amorphous Co53K22Ti14Si11 oxide; ML-r2SCAN (remark: a learned potential made the glass); static k value 10.4
K₄RbBaTe₄As₃ (Cm, monoclinic); ML-r2SCAN+rVV10; hole mass 1.49 m₀
ZnP₂ (zinc diphosphide) (P4₃2₁2, tetragonal), carbon at the phosphorus position (C_P); ML-r2SCAN with HSE06 band edges (remark: further charges may be stable); acceptor ionization energy (0/1-) 0.54 eV
Cs₃CdI₂Cl₃ (P3̄m1, trigonal); ML-HSE06 (remark: without LO-TO splitting); top zone-centre optical mode 220 1/cm
a-Si₀.₈Ta₀.₂O₂.₁ on single-layer WS₂; ML-r2SCAN with hybrid band edges (remark: a learned potential made the glass; this method failed a lab check); electron barrier height 1.80 eV
C₅H₆N₄O₄ (P2₁/c, monoclinic); ML-r2SCAN+rVV10; predicted band gap 2.90 eV
ScZr₂As (Cmcm, orthorhombic); ML-r2SCAN; G 56 GPa
I41/amd ZrSiO4(100) on Fm-3m ZrO2(111); ML-r2SCAN+rVV10 with HSE06 band edges; valence band lineup (ZrSiO₄ measured from ZrO₂) -0.74 eV
amorphous Si68Mg22Y10 oxynitride with 12% N; an ML model of a learned potential; mass density ρ_m 2.82 g/cm³
monolayer MoS2 on TaS2; ML-r2SCAN+rVV10; work per unit area to rigidly separate the interface 0.32 J/m2
In0.375Ga0.625As/AlP on In0.5Ga0.5P(001); ML-HSE06 + spin-orbit coupling (remark: this method failed a lab check); conduction band lineup (AlP measured from In₀.₃₇₅Ga₀.₆₂₅As) 0.02 eV
film of Co(0001) on baddeleyite-structured HfO₂(001); ML-r2SCAN+rVV10 with HSE06 band edges; barrier height Φ_Bn 1.80 eV